Surrogate-model predictions for materials that may not exist (not first-principles results)

We ran ML-r2SCAN+rVV10 on PW2B6 (#166) and found that its estimated bandgap energy is 0.00 eV.

We ran ML-r2SCAN on the (01-12) surface of Y2W2O7 (R3m) and found that its H adsorption energy (r2SCAN) is -0.77 eV.

We ran ML-r2SCAN+rVV10 on the antimony(0001)/ML α-In2Se3 (octahedral indium down) junction and found that its work of separation without relaxation is 0.29 J m-2.

We ran ML-r2SCAN on the Fe3Ir/a-Al2O3 interface (remark: a learned potential made the glass) and found that its ideal work of separation with unrelaxed surfaces is 1.97 J m-2.

When Ba6PtP2 (C2/m) is calculated with ML-r2SCAN+rVV10, the bulk modulus B is 12.9 GPa.

When non-crystalline Si28.5Al11.6O30.5N29.3 is calculated with ML-r2SCAN (remark: a learned potential made the glass), the zero-frequency dielectric constant is 7.39.

We ran ML-HSE06+SOC on the interface of In0.125Al0.875P with In0.25Ga0.75P, (110) orientation, at the in-plane lattice constant of GaAs (remark: this method failed a lab check) and found that its electron barrier from the first layer into the second layer is 0.26 eV.

When strontium hydride (011) [Pnma] on top of barium titanate (110) [P4mm] is calculated with ML-r2SCAN+rVV10 (remark: this method failed a lab check), the ideal work of separation is 1.51 J m-2.

When Sr3Sn2O7 (#139) is calculated with ML-r2SCAN+U (remark: without LO-TO splitting), the maximum zone-center phonon frequency (no LO-TO splitting) is 743 cm^-1.

We ran ML-r2SCAN+rVV10 on two-layer Ta3WSi8 (remark: this method failed a lab check) and found that its W_sep is 0.415 J m-2.

We ran ML-r2SCAN with HSE06 band edges on Co vacancy in SrLa2CoO6 (Cmmm) (in the growth that favours it most) (remark: further charges may be stable) and found that its midgap formation energy is 3.42 eV.

We ran ML-r2SCAN on Sc5P4Se (#71) and found that its electron-phonon resistivity at 300 K is 16.1 μΩ·cm.

When MgB2Se4 (Pban) is calculated with ML-r2SCAN+rVV10, the bulk modulus B is 42.9 GPa.

When CsCaP3O9 (#62) is calculated with ML-r2SCAN, the clamped-ion dielectric permittivity ε(∞) is 2.34.

We ran ML-r2SCAN+U on RbBa4CuTa2Nb4O20 (Pm) (at 300 K) and found that its lattice thermal conductivity κl in the absence of isotopic disorder is 2.18 W m⁻¹ K⁻¹.

We ran an ML model of a dielectric-dependent hybrid+SOC on the interface of Na0.5Ag0.5TaO3 with Sr0.5Pb0.5ZrO3, (001) orientation, at the in-plane lattice constant of AgNbO3 (remark: this method failed a lab check) and found that its electron barrier from the first layer into the second layer is 1.14 eV.